ML-r²SCAN gives ScTc2 [I4/mmm] a Drude plasma frequency of 5.56 eV. ML-DD-RSH-CAM gives Y_Ba in BaF2 [Fm-3c] (remark: further charges may be stable) a (+/0) donor level above the valence band of 8.97 eV. ML-r2SCAN+U predicts that the (100) face of PbY2CoO5 [Pnma] (from the bulk band edges) has an ionisation energy of 4.83 eV. ML-r2SCAN+U predicts that NdCu2O4 [C2/c] (at 300 K) has a lattice thermal conductivity without isotope scattering of 14.4 W m-1 K-1.